Surrogate-model predictions

## In$_2$O$_3$ (space group Ia-3), migration of the $\mathrm{Ga_{In}}$–$\mathrm{V_{In}}$ pair, bixbyite, charge state -3
estimated r2SCAN results
migration barrier: 2.2 eV

## ZrO$_2$ (space group P4$_2$/nmc), interstitial Mn diffusion, tetragonal, charge state +2
estimated HSE06 results
migration barrier: 1.79 eV

## MgO (space group Fm-3m), migration of the $\mathrm{Te_{O}}$–$\mathrm{V_{O}}$ pair, rock-salt, charge state -2
estimated r2SCAN results
migration barrier: 5.02 eV

## HfO$_2$ (space group Pca2$_1$), interstitial Mn diffusion, polar orthorhombic, charge state +1
ML-estimated r2SCAN results
migration barrier: 2.37 eV

## alpha-GaN, $\mathrm{Ga_{i}}$–$\mathrm{F_{N}}$
ML-estimated HSE06 results
association energy (neutral defects, positive = bound): 1.93 eV

## Ag (space group Fm-3m), migration of the $\mathrm{In_{Ag}}$–$\mathrm{V_{Ag}}$ pair, fcc
estimated r2SCAN results
migration barrier: 0.68 eV

## InGaZnO$_4$ (space group P2/m), $\mathrm{Te_{O}}$–$\mathrm{Mg_{Zn}}$, long-range-ordered alloy
ML-predicted HSE06 results
remark: shallow levels aren't counted
trap level E$_t$ − E$_v$ (4+/2+): 0.43 eV

## SiGe (space group F-43m), interstitial Fe diffusion, ordered zinc-blende, charge state +3
ML-HSE06 results
migration barrier: 0.95 eV

## hexagonal GeO$_2$, $\mathrm{C_{i}}$–$\mathrm{F_{O}}$
ML-predicted HSE06 results
remark: shallow levels aren't counted
trap level E$_t$ − E$_v$ (+/−): 4.15 eV

## 2H-WS$_2$ (space group P6$_3$/mmc), $\mathrm{C_{i}}$–$\mathrm{In_{W}}$
ML-estimated HSE06 results
remark: shallow levels aren't counted
trap level E$_t$ − E$_v$ (0/−): 0.95 eV

## Sc$_2$O$_3$ (space group Ia-3), interstitial Ta diffusion, bixbyite, charge state +5
ML-predicted HSE06 results
migration barrier: 2.68 eV

## AlAs (space group F-43m), migration of the $\mathrm{C_{As}}$–$\mathrm{V_{As}}$ pair, zinc-blende, charge state 0
ML-predicted r2SCAN results
migration barrier: 2.61 eV

## tetragonal rutile SnO$_2$, $\mathrm{Ti_{Sn}}$–$\mathrm{N_{O}}$
estimated HSE06 results
association energy (E$_F$ at the CBM, positive = bound): -0.02 eV

## Si (space group Fd-3m), interstitial Ga diffusion, diamond-cubic, charge state -1
surrogate r2SCAN results
migration barrier: 0.83 eV

## TaN (space group P-6m2), migration of the $\mathrm{B_{Ta}}$–$\mathrm{V_{Ta}}$ pair, WC-type
ML-predicted r2SCAN results
migration barrier: 3.35 eV

## beta-SiC, $\mathrm{Na_{i}}$–$\mathrm{Ca_{Si}}$
estimated HSE06 results
association energy (neutral defects, positive = bound): 2.51 eV

## α-SnO, $\mathrm{V_{Sn}}$–$\mathrm{Sr_{Sn}}$
surrogate HSE06 results
association energy (($\mathrm{Sr_{Sn}}$-$\mathrm{V_{Sn}}$)′′ from $\mathrm{Sr_{Sn}}^{×}$ + $\mathrm{V_{Sn}}$′′, positive = bound): 0.39 eV

## molybdenite (MoS$_2$) (space group P6$_3$/mmc), $\mathrm{Y_{Mo}}$–$\mathrm{Nb_{Mo}}$
ML-estimated HSE06 results
association energy (($\mathrm{Nb_{Mo}}$-$\mathrm{Y_{Mo}}$)′′′ from $\mathrm{Nb_{Mo}}$′ + $\mathrm{Y_{Mo}}$′′, positive = bound): -0.87 eV

## HfZrO$_4$ (space group Pc), $\mathrm{Li_{Hf}}$–$\mathrm{F_{O}}$, long-range-ordered alloy
surrogate HSE06 results
association energy (neutral defects, positive = bound): 4.96 eV

## Rh (space group Fm-3m), interstitial F diffusion, fcc
ML-estimated r2SCAN results
migration barrier: 0.77 eV

## tetragonal SrTiO$_3$, $\mathrm{Cu_{i}}$–$\mathrm{C_{O}}$
ML-estimated HSE06 results
association energy (Fermi level at the host's own trapped hole's level, positive = bound): -0.35 eV

## zinc-blende GaAs (space group F-43m), Se on As's site next to Y on Ga's site
ML-estimated HSE06 results
association energy (($\mathrm{Se_{As}}$-$\mathrm{Y_{Ga}}$)$^{•}$ from $\mathrm{Se_{As}}^{•}$ + $\mathrm{Y_{Ga}}^{×}$, positive = bound): 0.21 eV

## hexagonal La$_2$O$_3$, $\mathrm{Zn_{La}}$–$\mathrm{Hf_{La}}$
surrogate HSE06 results
association energy (neutral defects, positive = bound): 4.49 eV

## alpha-quartz SiO2 (space group P3221), As on O's site next to interstitial F
ML-HSE06 results
remark: shallow levels aren't counted
trap level E$_t$ − E$_v$ (+/0): 2.78 eV

## rhombohedral LaAlO3 (space group R-3c), In on La's site next to Si on La's site
estimated HSE06 results
association energy (($\mathrm{In_{La}}$-$\mathrm{Si_{La}}$)$^{•••}$ from $\mathrm{In_{La}}^{•}$ + $\mathrm{Si_{La}}^{••}$, positive = bound): 0.16 eV

## Si2N2O (space group Cmc21), Re on Si's site next to interstitial K
ML-predicted HSE06 results
remark: shallow levels aren't counted
trap level E$_t$ − E$_v$ (+/0): 3.64 eV

## cubic CdTe, $\mathrm{V_{Te}}$–$\mathrm{Cu_{Cd}}$
estimated HSE06 results
association energy (($\mathrm{Cu_{Cd}}$-$\mathrm{V_{Te}}$)′ from $\mathrm{Cu_{Cd}}$′ + $\mathrm{V_{Te}}^{×}$, positive = bound): 0.25 eV

## diamond-cubic Ge, $\mathrm{Be_{i}}$–$\mathrm{Re_{Ge}}$
estimated HSE06 results
association energy (neutral defects, positive = bound): 0.95 eV

## zinc-blende InP, $\mathrm{C_{In}}$–$\mathrm{Ba_{In}}$
ML-HSE06 results
remark: shallow levels aren't counted
trap level E$_t$ − E$_v$ (2+/+): 0.07 eV

## Y2O3 (space group Ia-3), As migration by the vacancy mechanism, bixbyite, on O's site, paired with a vacancy of O, charge +3
estimated HSE06 results
migration barrier: 2.11 eV

## beta-Si$_3$N$_4$, $\mathrm{Be_{Si}}$–$\mathrm{Al_{Si}}$
ML-HSE06 results
association energy (($\mathrm{Al_{Si}}$-$\mathrm{Be_{Si}}$)$^{•}$ from $\mathrm{Al_{Si}}^{×}$ + $\mathrm{Be_{Si}}^{×}$ + h⁺, positive = bound): 0.68 eV

## CuAu-type InGaAs$_2$, $\mathrm{H_{i}}$–$\mathrm{Fe_{Ga}}$, long-range-ordered alloy
ML-predicted HSE06 results
association energy (($\mathrm{Fe_{Ga}}$-$\mathrm{H_{i}}$)$^{×}$ from $\mathrm{Fe_{Ga}}$′ + $\mathrm{H_{i}}^{•}$, positive = bound): 0.77 eV